Surrogate-model predictions

Compound; Method; Remark; Result
B-terminated ScB2(11−21)/CuZn(110) interface; ML-r2SCAN+rVV10; this method has passed no lab check, and failed one on pairs that react; separation work 3.2 J m⁻²
Ni3P(110) [I-4]/ZnS(110) [F-43m]; ML-r2SCAN+rVV10; this method failed a lab check: work of separation; ideal work of separation (W_sep) 0.96 J m⁻²
LuRh2(100) [Fd-3m]/Nb3B4(001) [Immm]; ML-r2SCAN+rVV10; -; ideal work of separation (W_sep) 4.72 J m⁻²
ZrO2(100) [P42/nmc]/BiOBr(001) [P4/nmm]; ML-r2SCAN+rVV10; -; ideal work of separation (W_sep) 0.31 J m⁻²